Estimates, from a fitted model

# ML-estimated lattice constant c [ångströms]; ML-estimated incompressibility [gigapascals]
ZnDy2 [#194] = 8.6 53
V2Al3Hf3 [#193] = 5.7 130
RhAlSm [#189] = 4.03 100
Mn0.02MoSe0.6Ni1.4 [#194] = 6.3 180
MnCu2Sb2V6O24 [#148] = 10.1 79
Ti0.736Sc0.184Nb0.108Al0.972 [#123] = 9.1 100
TiHoSb [#139] = 12.8 80
CuRbSe2 [#122] = 9.3 22
TiLaO3F [#190] = 8.9 120
Er0.7Lu0.3VO4 [#141] = 6.4 140
La2TmBrO4 [#123] = 11.1 75
Eu0.98Sr0.02Zn2Sb2 [#164] = 7.8 44
Co0.7Fe0.3NiGe [P63/mmc] = 5.5 180
Ag6EuSe4 [P63mc] = 7.4 57
Ba6Cu3CoC6 [P-31m] = 8.5 42
BaCo2P1.86V0.14O8 [#148] = 21.7 64
Nb2ScCsO7 [#123] = 10.7 77
Co2La2BaO7 [#136] = 12.8 130
YGe2Sb2 [#139] = 11.9 62
AgCdNdP2 [#164] = 7.2 70
K1.96Rb0.04O2 [#189] = 5.6 36
Na2Sc5Sn4 [R-3m] = 13.8 55
MnLi2F4 [#148] = 8.9 65
CDyNi [#131] = 8.5 150